crystal, symmetry, theory, plasma frequency [eV]
RhPdAuAg, Pmmm, ML-DFT (r2SCAN), 5.21
LiY₇Mg₈Rh₈, P1, ML-DFT (r2SCAN), 2.64